Estimates for ideal, clean interfaces

LaP(100) (Fm-3m)/CaHI(001) (P4/nmm) stack
functional: surrogate r2SCAN+rVV10
work of separation: 0.25 J m⁻²